| Compound | Theory | Free energy of solute segregation to grain boundaries [eV] |
|---|---|---|
| S in Cu at 750 K | ML-r²SCAN | -0.95 |
| Br in Cu at 550 K | ML-r²SCAN | -1.14 |
| nickel containing dissolved calcium at 400 kelvin | ML-r²SCAN | -1.65 |
| Ga dissolved in Co (hcp) at 400 K | ML-r²SCAN | -0.18 |
| copper containing dissolved gold at 800 kelvin | ML-r²SCAN | -0.32 |
| nickel containing dissolved tantalum at 850 kelvin | ML-r²SCAN | -0.50 |
| Pd in Ir at 550 K | ML-r²SCAN | -0.34 |
| Se in Al at 500 K | ML-r²SCAN | -0.92 |
| La dissolved in Co (hcp) at 800 K | ML-r²SCAN | -1.80 |
| rhodium containing dissolved sulfur at 900 kelvin | ML-r²SCAN | -1.52 |
| V in Pt at 650 K | ML-r²SCAN | 0.01 |
| titanium containing dissolved niobium at 450 kelvin | ML-r²SCAN | -0.25 |
| aluminum containing dissolved thallium at 650 kelvin | ML-r²SCAN | -0.75 |
| Cl in Co at 650 K | ML-r²SCAN | -1.24 |
| platinum containing dissolved osmium at 900 kelvin | ML-r²SCAN | 0.02 |
| Mo dissolved in Co (hcp) at 900 K | ML-r²SCAN | -0.25 |
| ruthenium containing dissolved sulfur at 850 kelvin | ML-r²SCAN | -1.63 |
| copper containing dissolved antimony at 450 kelvin | ML-r²SCAN | -0.75 |
| Cr in Cu at 650 K | ML-r²SCAN | -0.30 |
| Ir in Ru at 500 K | ML-r²SCAN | -0.17 |
| silver containing dissolved oxygen at 400 kelvin | ML-r²SCAN | -0.42 |
| copper containing dissolved titanium at 400 kelvin | ML-r²SCAN | -0.48 |
| copper containing dissolved scandium at 900 kelvin | ML-r²SCAN | -0.78 |
| F in Al at 550 K | ML-r²SCAN | -0.76 |
| nickel containing dissolved mercury at 550 kelvin | ML-r²SCAN | -0.81 |
| Fe in Ti at 800 K | ML-r²SCAN | -0.38 |
| platinum containing dissolved phosphorus at 800 kelvin | ML-r²SCAN | -1.39 |
| ruthenium containing dissolved palladium at 600 kelvin | ML-r²SCAN | -0.38 |
| K dissolved in Co (hcp) at 600 K | ML-r²SCAN | -1.75 |
| Nb in hcp Co at 450 K | ML-r²SCAN | -0.49 |
| platinum containing dissolved arsenic at 550 kelvin | ML-r²SCAN | -0.72 |
| cobalt containing dissolved platinum at 550 kelvin | ML-r²SCAN | -0.31 |